Estimated by a model fitted to DFT

Ba2ZnAs2 (010) covered by silicon ditelluride (0001) by ML-r²SCAN+rVV10 (remark: this method failed a lab check: work of separation) => W_sep 0.74 J/m²
Cmcm TiSi2(001) on Fm-3m Ac(111) by ML-r²SCAN+rVV10 => W_sep 2.29 J/m²
barium (110) in contact with β-silicon nitride-type silicon nitride (10−10) by ML-r²SCAN+rVV10 (remark: this method failed its lab check) => W_sep 1.43 J/m²
rhombohedral barium titanate (11-20) covered by PdCoO2 (01-12) by ML-r²SCAN+rVV10 (remark: this method failed a lab check: work of separation) => W_sep 0.95 J/m²